Machine-learning estimates, not calculations

| Formula | Symmetry | Case | Method | Activation energy for migration [eV] |
|---|---|---|---|---|
| Si | Fd-3m | interstitial In atoms in charge state 0, diamond-cubic | ML-r2SCAN | 1.33 |